Within ML-r2SCAN+U, triclinic TaFe₂Mo₄O₁₆ (P1, No. 1) is found to have a predicted band gap of 1.1 eV.